Machine-learning estimates, not calculations

| Crystal | Theory | Remark | Result |
|---|---|---|---|
| emplectite BiCuS₂(001) with an orthorhombic Ag₃Sn(100) overlayer | ML-r2SCAN+rVV10 | this method failed a lab check: work of separation | ideal work of separation (W_sep) 0.79 J m⁻² |
| Pm-3m TbHg(111) on F-43m ScPtSb(110) | ML-r2SCAN+rVV10 | this method failed a lab check: work of separation | ideal work of separation (W_sep) 2.11 J m⁻² |
| Fm-3m CeO2(110) on I4/mmm Sr2TiO4(001) | ML-r2SCAN+rVV10 | - | ideal work of separation (W_sep) 0.84 J m⁻² |
| monoclinic YTaO₄(010) with a hexagonal MnTe(101̄0) overlayer | ML-r2SCAN+rVV10 | - | ideal work of separation (W_sep) 0.32 J m⁻² |
| SiO₂(110) [I4̄2d] with a hexagonal Ru(0001) overlayer | ML-r2SCAN+rVV10 | this method failed a lab check: work of separation | ideal work of separation (W_sep) 1.72 J m⁻² |
| Pm-3n W(100) on P4/mmm FePt(100) | ML-r2SCAN+rVV10 | - | ideal work of separation (W_sep) 5.56 J m⁻² |
| defect chalcopyrite ZnIn₂Te₄(001) with a cubic TiC(100) overlayer | ML-r2SCAN+rVV10 | this method failed a lab check: work of separation | ideal work of separation (W_sep) 0.9 J m⁻² |
| Pm-3m YB6(110) on Pbam Pb3O4(100) | ML-r2SCAN+rVV10 | this method failed a lab check: work of separation | ideal work of separation (W_sep) 2.6 J m⁻² |
| trigonal CaZn₂P₂(101̄1) with an orthorhombic MoP₂(010) overlayer | ML-r2SCAN+rVV10 | this method failed a lab check: work of separation | ideal work of separation (W_sep) 0.72 J m⁻² |
| Fm-3m LaS(100) on Fd-3m YNi2(100) | ML-r2SCAN+rVV10 | - | ideal work of separation (W_sep) 1.68 J m⁻² |
| Be(0001) on YTaO4(−111) (M′-fergusonite structure) | ML-r2SCAN+rVV10 | this method failed a lab check: a work of adhesion's change between two substrates | separation work 0.94 J m⁻² |
| monoclinic Hf₂Te(100) with a bcc V(110) overlayer | ML-r2SCAN+rVV10 | - | ideal work of separation (W_sep) 2.81 J m⁻² |
| Fm-3m Ir2P(100) on I-4 ZnIn2Te4(100) | ML-r2SCAN+rVV10 | this method failed a lab check: work of separation | ideal work of separation (W_sep) 1.93 J m⁻² |
| hexagonal Sr(101̄0) with a hexagonal Nd(0001) overlayer | ML-r2SCAN+rVV10 | - | ideal work of separation (W_sep) 1.12 J m⁻² |
| L12 Ni₃Si(100) with a cubic Nb₃Ge(110) overlayer | ML-r2SCAN+rVV10 | - | ideal work of separation (W_sep) 4.8 J m⁻² |
| I4/mmm WSi2(001) on I-42d CuAlS2(101) | ML-r2SCAN+rVV10 | this method failed a lab check: work of separation | ideal work of separation (W_sep) 1.55 J m⁻² |
| tetragonal K₂UO₄(001) with a cubic KMgF₃(100) overlayer | ML-r2SCAN+rVV10 | - | ideal work of separation (W_sep) 0.46 J m⁻² |
| trigonal PtSe₂(0001) with a cubic PtAl(100) overlayer | ML-r2SCAN+rVV10 | - | ideal work of separation (W_sep) 0.93 J m⁻² |
| cubic Ca(100) with a L12 ScRh₃(111) overlayer | ML-r2SCAN+rVV10 | - | ideal work of separation (W_sep) 2.32 J m⁻² |
| cubic BAs(110) with a monoclinic MgV₂O₆(001) overlayer | ML-r2SCAN+rVV10 | - | ideal work of separation (W_sep) 1.39 J m⁻² |
| hexagonal PbI₂(0001) [4H polytype] with a hexagonal LaGa₂(101̄1) overlayer | ML-r2SCAN+rVV10 | this method failed a lab check: work of separation | ideal work of separation (W_sep) 0.36 J m⁻² |
| tetragonal TaMoN(001) with a cubic TiIr₃(100) overlayer | ML-r2SCAN+rVV10 | - | ideal work of separation (W_sep) 3.22 J m⁻² |
| monoclinic BiVO₄(010) with a cubic VH₂(111) overlayer | ML-r2SCAN+rVV10 | this method failed a lab check: work of separation | ideal work of separation (W_sep) 1.4 J m⁻² |
| Cmc21 MoP2(010) on I41/a CaWO4(001) | ML-r2SCAN+rVV10 | this method failed a lab check: work of separation | ideal work of separation (W_sep) 0.28 J m⁻² |
| rhombohedral CaPtF₆(011̄2) with a trigonal TiTe₂(0001) overlayer | ML-r2SCAN+rVV10 | this method failed a lab check: work of separation | ideal work of separation (W_sep) 0.21 J m⁻² |
| P63/mmc Ta2AlC(0001) on P63/mmc Tl(10-11) | ML-r2SCAN+rVV10 | - | ideal work of separation (W_sep) 2.32 J m⁻² |
| cubic BaS(100) with a hexagonal AlN(101̄0) overlayer | ML-r2SCAN+rVV10 | - | ideal work of separation (W_sep) 0.8 J m⁻² |
| Im-3m Nb(110) on Fm-3m Ni(100) | ML-r2SCAN+rVV10 | - | ideal work of separation (W_sep) 4.83 J m⁻² |
| Fm-3m YB12(110) on Fm-3m NiSi2(110) | ML-r2SCAN+rVV10 | - | ideal work of separation (W_sep) 3.33 J m⁻² |
| tetragonal Ba₄As₂O(001) with an orthorhombic LaAsTe(001) overlayer | ML-r2SCAN+rVV10 | - | ideal work of separation (W_sep) 0.8 J m⁻² |
| hexagonal NaO(101̄0) with an orthorhombic InS(010) overlayer | ML-r2SCAN+rVV10 | - | ideal work of separation (W_sep) 1.12 J m⁻² |
| tetragonal BPO₄(100) with a cubic TiC(100) overlayer | ML-r2SCAN+rVV10 | this method failed a lab check: work of separation | ideal work of separation (W_sep) 0.37 J m⁻² |